# Approximate values from a learned model (not calculations)

ML-r²SCAN predicts that Ta4GeB (P4/mcc) has a plasma frequency ω_p of 3.78 eV.
ML-r²SCAN+rVV10 gives Mg2HgTe3 (P61) a bulk modulus K of 38.5 GPa.
ML-HSE gives orthorhombic vanadium oxytrifluoride (VOF₃) (Cmcm) an ion-clamped dielectric constant of 2.71.
ML-r²SCAN gives tetragonal Ca₂CoPt₄Sn₃ (P4̄m2) a predicted VBM–CBM gap of 0.00 eV.
ML-r²SCAN predicts that orthorhombic ZrAg₄Si₂ (131) (Cmmm) has an E_surf of 1.07 J m⁻².
ML-r²SCAN gives the (100) surface of Ti4CrC3 (Pbcm) an electron work function of 4.02 eV.
ML-r²SCAN+rVV10 predicts that amorphous C54Zr46 oxynitride with 14% N (remark: a learned potential made the glass) has an energy of formation ΔE_f of -2.62 eV atom⁻¹.
ML-r²SCAN with hybrid band edges gives a Hf₂Y₂O₇/1L-WS₂ gate stack (remark: a learned potential made the glass; this method failed a lab check) a conduction band offset (Hf₂Y₂O₇ relative to WS₂) of 2.72 eV.